Surrogate-model predictions

| compound | symmetry | case | theory | result |
|---|---|---|---|---|
| baddeleyite-type HfO2 | - | Be at a Hf site next to the Hf vacancy | ML-predicted HSE06 | binding energy when E_F lies at the host's own trapped hole's level 0.24 eV |
| θ-Al2O3 | C2/m | Ga_Al-Na_Al pair | ML-HSE06 | defect-pair binding energy for Ga_Al(0) + Na_Al(-2) → Ga_Al–Na_Al(-2) -0.03 eV |
| beta-Ga2O3 | - | interstitial Cr next to interstitial Na | ML-HSE06 | complex binding energy for total charge +4 -0.9 eV |
| anatase TiO2 | I41/amd | nearest-neighbour configuration of one Na atom in place of a host Ti atom and Zn occupying one Ti site | estimated HSE06 | binding energy when E_F lies at the conduction band's bottom -0.52 eV |
| α-GaN | - | complex of In replacing a Ga atom and a Cl_i interstitial | estimated HSE06 | energy lowering upon pairing, In_Ga(0) + Cl_i(+1) → In_Ga–Cl_i(+1) 0.03 eV |
| diamond cubic Si | - | Si_i defect and a single Si interstitial on neighbouring sites | ML-estimated HSE06 | neutral complex dissociation energy 3.64 eV |
| 3C-SiC | - | one N atom in place of a host C atom next to a single F atom replacing C | surrogate HSE06 | binding energy, neutral complex from neutral partners 0.31 eV |
| wurtzite AlN | P63mc | Mg at a site normally held by Al and interstitial Be on neighbouring sites | estimated HSE06 | binding energy (attraction positive) for Mg_Al(-1) + Be_i(0) → Mg_Al–Be_i(-1) 0.24 eV |
| zinc-blende CdTe | - | H at an interstitial site as a nearest neighbour of substitutional C on the Te site | estimated HSE06 | pair binding energy for a Fermi level at the conduction band's bottom 1.54 eV |
| cubic diamond (C) | - | complex of a single B atom replacing C and Si at a site normally held by C at nearest-neighbour separation | ML-predicted HSE06 | neutral-state association energy 0.29 eV |
| wurtzite ZnO | - | Na in place of one Zn atom paired with an extra, interstitial Na atom | estimated HSE06 | binding energy (attraction positive) for Na_Zn(-1) + Na_i(+1) → Na_Zn–Na_i(0) 0.74 eV |
| rhombohedral LaAlO3 | R-3c | nearest-neighbor pair of a vacant lanthanum site and boron in place of one aluminum atom | ML-HSE06 | binding energy for B_Al(0) + v_La(-3) → B_Al–v_La(-3) 0.19 eV |